Task: estimate the ML-r²SCAN result for Re3Be4Si4 in I4/mmm.
Answer: G 170 GPa

Task: estimate the ML-r²SCAN result for Ce1 Ho3 In2 S10 Te1 in Imm2, no. 44.
Answer: G 25.4 GPa

Q: What does ML-r²SCAN give for Fe3 Ga3 Si4 in Im3̄m, no. 229?
A: The G is 78 GPa.

Q: What does ML-r2SCAN+rVV10 give for As24 Pr1 Ru8 Sr1 in P6/mmm, no. 191?
A: The G is 82 GPa.

Task: estimate the ML-r2SCAN+rVV10 result for F3 O3 Pb1 Re1 in R3, no. 146.
Answer: G 16.8 GPa

Q: What does ML-r²SCAN give for Al1 Cu2 Sb3 in P4/mmm, no. 123?
A: The G is 20.1 GPa.

Q: What does ML-r2SCAN+U give for F6 Ga1 Ti1 in P1̄, no. 2?
A: The G is 33.1 GPa.

Task: estimate the ML-r²SCAN result for Bi3 Li13 S26 Sb6 Ti3 in P2₁/m, no. 11.
Answer: G 22.4 GPa